Output of a DFT surrogate for real and hypothetical materials.

[an ML model of the study of a defect (r2SCAN+rVV10, against HSE06's band edges)] Mg3CdZn2Te6 (space group Cm), Se_Te (remark: further charges may be stable): defect's formation energy in mid-gap, under the growth that favours it = 0.13 eV
[ML-DFT-r2SCAN] Sr12Ga6Sn (space group Im-3), (301) surface: surface energy = 0.55 J/m2